A fitted model's guesses for possibly hypothetical materials (not calculations).

ScF3 (Aem2, #39), V_F defect by ML-r²SCAN with HSE06 band edges (remark: further charges may be stable) => (0/1-) thermodynamic transition level above the valence band edge 8.10 eV
Au2O3 (Fdd2, #43), F_O defect by ML-DFT-HSE06 (remark: further charges may be stable) => (0/1-) thermodynamic transition level above the valence band edge 2.03 eV
GaInO3 (R-3, #148), Mg_In defect by ML-DD-RSH-CAM (remark: further charges may be stable) => (0/1-) thermodynamic transition level above the valence band edge 1.87 eV
YCuMgS3 (Cmcm, #63), V_Cu defect by ML-r²SCAN with HSE06 band edges (remark: further charges may be stable) => (0/1-) thermodynamic transition level above the valence band edge 0.10 eV